Machine-learning estimates, not calculations

{"formula": "orthorhombic Y₄C₅(010) on a scheelite CaWO₄(112) substrate", "xc": "surrogate r²SCAN+rVV10", "remark": "this method failed a lab check: work of separation", "work of separation [J/m²]": 1.48}
{"formula": "CsCl-type TmTl(111) on a hexagonal Mo₂GaC(0001) substrate", "xc": "surrogate r²SCAN+rVV10", "work of separation [J/m²]": 3.23}
{"formula": "orthorhombic Ta₅B₆(010) on a tetragonal CuAu(101) substrate", "xc": "surrogate r²SCAN+rVV10", "work of separation [J/m²]": 4.02}
{"formula": "hexagonal NbSi₂(0001) on an α-Pt₂Si(101) substrate", "xc": "surrogate r²SCAN+rVV10", "work of separation [J/m²]": 3.46}
{"formula": "tetragonal CuAu(110) on a bcc Cr(100) substrate", "xc": "surrogate r²SCAN+rVV10", "work of separation [J/m²]": 2.99}
{"formula": "hexagonal La(0001) on an orthorhombic FeAl₆(001) substrate", "xc": "surrogate r²SCAN+rVV10", "work of separation [J/m²]": 2.64}
{"formula": "hexagonal NbAu₂(112̄0) on a tetragonal Cu₂ZnGeS₄(001) substrate", "xc": "surrogate r²SCAN+rVV10", "remark": "this method failed a lab check: work of separation", "work of separation [J/m²]": 1.35}
{"formula": "hexagonal Cr₂AlC(0001) on an α2-Ti₃Al(0001) substrate", "xc": "surrogate r²SCAN+rVV10", "work of separation [J/m²]": 5.51}